formula; symmetry; system; method; remark; result
amorphous Ta2O5-Sc2O3-HfO2 (15.7 mol% Sc2O3 and 14.8 mol% HfO2, balance Ta2O5); -; -; ML-r2SCAN+rVV10; a learned potential made the glass; density ρ 7.4 g/cm³
GaMnVW; F-43m; -; ML-DFT (r2SCAN); -; G-modulus 113 GPa
MgZr2N; R-3m; -; ML-DFT (r2SCAN); -; formation energy from the elements -0.9 eV/atom
AsBi2I3SeTe2; P3m1; -; ML-hybrid DFT (HSE06); -; predicted energy band gap 1.3 eV
Ca2PdZn16; R3m; -; ML-DFT (r2SCAN); -; predicted energy band gap 0.0 eV
R-3m PtCoO2(01-12) on top of P-4m2 HgCdTe2(100) [zincblende (110)]; -; -; ML-r2SCAN+rVV10; this method failed a lab check; work per unit area to separate the interface into two free surfaces 0.8 J/m^2
Ca3Ni9Si; P6_3/mmc; Ni–Si antisite pair, charge: 0; ML-DFT (r2SCAN); -; defect formation energy E_form of a closely spaced antisite pair 0.8 eV
Sr6InSn; P-6m2; -; ML-DFT (r2SCAN); -; G-modulus 13 GPa
Ba4Ga6Hf8Pt5; P-6m2; -; ML-DFT (r2SCAN); -; predicted energy band gap 0.0 eV
amorphous Al44H6N50 (ρ = 2.984 g/cm³); -; -; ML-DFT (r2SCAN); a learned potential made the glass; low-frequency dielectric constant 8
amorphous Ni16Si26Ta15Ti43; -; -; ML-DFT (r2SCAN); "a learned potential made the glass; the modulus is about 15% above a fully relaxed glass's"; E-modulus 151 GPa
FS2ScSr; P4/nmm; Sc–Sr antisite pair, charge: 0; ML-r2SCAN+rVV10; -; defect formation energy E_form of a closely spaced antisite pair 2.5 eV